Rough figures, taken from calculations and perturbed at random.

The approximate HSE06 + spin-orbit coupling prediction for the ΔE$_{c}$ (GaSb relative to AlAs$_{0.1875}$Sb$_{0.8125}$) of the AlAsSb (Sb fraction 0.8125)/GaSb heterojunction, strained to GaSb (001) is about -0.08 eV.
The approximate dielectric-dependent hybrid + spin-orbit coupling data give the ΔE$_{c}$ (β-Al$_{0.75}$In$_{0.25}$GaO$_{3}$ relative to β-Ga$_{2}$O$_{3}$) for the β-Ga$_{2}$O$_{3}$/β-Al$_{0.75}$In$_{0.25}$GaO$_{3}$ heterojunction, strained to β-Al$_{0.75}$In$_{0.25}$GaO$_{3}$ (001) as about 0.32 eV.
The approximate HSE06 + spin-orbit coupling number for the ΔE$_{c}$ (Al$_{0.25}$Ga$_{0.75}$As relative to AlAs$_{0.875}$Sb$_{0.125}$) of AlAs0.875Sb0.125/Al0.25Ga0.75As on AlAs0.875Sb0.125(001) is 0.0 eV.
With exchange and correlation described by approximate HSE06 + spin-orbit coupling, the ΔE$_{c}$ (In$_{0.25}$Ga$_{0.75}$As$_{0.6875}$P$_{0.3125}$ relative to AlAs) for the AlAs/In$_{0.25}$Ga$_{0.75}$As$_{0.6875}$P$_{0.3125}$ heterojunction, strained to GaAs (110) is -0.2 eV.
At the approximate HSE06 + spin-orbit coupling level, the ΔE$_{c}$ (In$_{0.0625}$Al$_{0.9375}$As$_{0.125}$P$_{0.875}$ relative to In$_{0.3125}$Ga$_{0.6875}$P) for the InGaP (In fraction 0.3125)/In$_{0.0625}$Al$_{0.9375}$As$_{0.125}$P$_{0.875}$ heterojunction, strained to GaAs (001) is about -0.26 eV.
Estimated ΔE$_{c}$ (In$_{0.0625}$Ga$_{0.9375}$As relative to In$_{0.25}$Al$_{0.75}$P) for the InAlP (In fraction 0.25)/InGaAs (In fraction 0.0625) heterojunction, strained to GaAs (001) (approximate HSE06 + spin-orbit coupling): 0.10 eV.
Q: What is the approximate HSE06 + spin-orbit coupling ΔE$_{c}$ (GaAs relative to In$_{0.0625}$Al$_{0.375}$Ga$_{0.5625}$As) for the In$_{0.0625}$Al$_{0.375}$Ga$_{0.5625}$As/GaAs heterojunction, strained to GaAs (001)? A: about -0.2 eV.
For the ΔE$_{c}$ (AlAs relative to Al$_{0.1875}$Ga$_{0.8125}$As$_{0.6875}$P$_{0.3125}$) for Al0.1875Ga0.8125As0.6875P0.3125/AlAs on GaAs(001), the approximate HSE06 + spin-orbit coupling value is about -0.3 eV.
This section concerns the GaN/AlGaN (Al fraction 0.5) heterojunction, strained to Al$_{0.25}$Ga$_{0.75}$N (0001), whose ΔE$_{c}$ (Al$_{0.5}$Ga$_{0.5}$N relative to GaN) in approximate HSE06 + spin-orbit coupling is 0.66 eV.
